These calculated values have been blurred a little, so none is exact

We ran approximate DFT-HSE06 on N_Si–N_Si in Si and found that its binding energy of the complex (> 0 is attractive) for n-type limit, EF = Ec is 2.25 eV. When Mg on Hf's site next to Ta on Hf's site in monoclinic HfO2 [P21/c] is calculated with approximate DFT-HSE06, the binding energy of the complex (> 0 is attractive) for n-type limit, EF = Ec is -0.14 eV. We ran approximate DFT-HSE06 on Si_Al–Mg_Al in α-Al₂O₃ and found that its binding energy of the complex (> 0 is attractive) for Mg_Al× + Si_Al• -> (Mg_Al–Si_Al)• is 0.27 eV. We ran approximate DFT-HSE06 on Nᵢ–S_N in GaN (remark: S_N–N_i(+4) has rearranged away from the named sites; S_N–N_i(+4) may not be converged) and found that its binding energy of the complex (> 0 is attractive) for S_N• + Nᵢ••• -> (S_N–Nᵢ)•••• is -2.12 eV. When S_O–Hf_Si in alpha-quartz SiO₂ is calculated with approximate DFT-HSE06 (remark: Hf_Si–S_O(+3) may not be converged; S_O(+2) may not be converged; the host may rearrange around S_O(+2)), the binding energy of the complex (> 0 is attractive) for Hf_Si× + S_O•• + h⁺ -> (Hf_Si–S_O)••• is 2.6 eV. We ran approximate DFT-HSE06 on Fᵢ–Ga_Si in 4H-SiC and found that its binding energy of the complex (> 0 is attractive) for Ga_Si′ + Fᵢ• -> (Ga_Si–Fᵢ)× is 0.53 eV. We ran approximate DFT-HSE06 on O_N–B_Si in beta-Si₃N₄ and found that its binding energy of the complex (> 0 is attractive) for B_Si′ + O_N• -> (B_Si–O_N)× is 1.92 eV. When Y_Hf–Sr_Hf in HfZrO₄ [Pc, no. 7] (long-range-ordered alloy) is calculated with approximate DFT-HSE06 (remark: the host may rearrange around Sr_Hf–Y_Hf(+1); the host may rearrange around Sr_Hf(+1)), the binding energy of the complex (> 0 is attractive) for Sr_Hf• + Y_Hf× -> (Sr_Hf–Y_Hf)• is 0.3 eV.